Approximate values: calculated results with some random noise added.

The 2D migration barrier in the (0 0 1) plane that approximate HSE06 hybrid DFT assigns to Ge interstitial migration in tetragonal SnO (tin monoxide) (P4/nmm, tetragonal, 2+ charge state) is about 1.0 eV.
For reference, the approximate HSE06 hybrid DFT three-dimensional migration energy for Pd interstitial migration in cubic SiC (silicon carbide) (F-43m, 3C, 1+ charge state, unpaired electrons: 1) is 1.9 eV.
The three-dimensional migration energy for Sc-vacancy-assisted migration of Sc-site Mg in cubic Sc2O3 (scandium oxide) (Ia-3, bixbyite, 4- charge state) (remark: The guest and the vacancy have formal charges of one sign, so they may repel, and be kept together only by the definition), according to approximate HSE06 hybrid DFT, is about 2.33 eV.
For In interstitial migration in tetragonal HfSiO4 (hafnium silicate) (I41/amd, zircon-type, 3+ charge state), we find the approximate HSE06 hybrid DFT migration barrier height along [0 0 1] to be 0.6 eV.
For Al-vacancy-assisted migration of Al-site Mg in monoclinic Al2O3 (alumina) (C2/m, θ-phase, 4- charge state), approximate HSE06 hybrid DFT gives the migration barrier height along [0 1 0] as 2.3 eV.
